Machine-learning estimates, not calculations

ZnTe (space group F-43m), nearest-neighbor pair of Mg replacing a Zn atom and Hf on the Zn site by ML-predicted HSE06 (remark: shallow levels aren't counted) -> thermodynamic +2/0 level above the valence band 1.45 eV
monoclinic HfO2, nearest-neighbor pair of a Mn atom at an interstitial site and P substituting for Hf by ML-estimated HSE06 -> binding energy with pair and constituents neutral 1.91 eV
silicon, complex of S on the Si site and an extra, interstitial Cr atom by ML-estimated HSE06 (remark: shallow levels aren't counted) -> +1/0 ionization level above the VBM 0.97 eV
β-Ga2O3, complex of interstitial Li and a Li interstitial by surrogate HSE06 -> charge-neutral pair binding energy -0.19 eV